Surrogate-model predictions

{"compound": "monoclinic HfO2", "system": "migration of the N interstitial, singly negative", "method": "surrogate r²SCAN", "migration barrier [eV]": 1.91}
{"compound": "3C-SiC", "system": "migration of the F interstitial, singly positive", "method": "estimated r²SCAN", "migration barrier [eV]": 2.33}